Surrogate-model predictions for possibly hypothetical materials (not first-principles results):

MgTeO4 (space group P21/c) by ML-r2SCAN+rVV10 → K0 160 GPa
Ga0.5In0.5Sb/Al0.5In0.5P interface, (001) orientation, at the in-plane lattice constant of GaAs by ML-HSE06 + SOC (remark: this method failed a lab check) → VBO (first layer − the second layer) 2.02 eV
Zr5In13Ge7Au14 (space group Pmmn) by ML-r2SCAN → average linear thermal expansion coefficient at 300 K 13.3 ppm/K
Bi (0001)/Al-terminated Ti2AlN (0001) interface by ML-r2SCAN+rVV10 (remark: this method failed a lab check) → work of interfacial separation per unit area 0.79 J m⁻²
Ca2LaZn2Ga2 (space group R-3m) by ML-r2SCAN+rVV10 → shear modulus μ 25.4 GPa
a-Ge0.06As0.24Se0.7 by ML-r2SCAN (remark: a learned potential made the glass) → ε(0) 9.7
HfGeTe6 (space group C2/m), bromine substitutional on tellurium by ML-DD-RSH-CAM (remark: further charges may be stable) → ε(1+/0) − Ev 0.56 eV
B in Pd at 550 K by ML-r2SCAN → free energy of grain boundary segregation -0.35 eV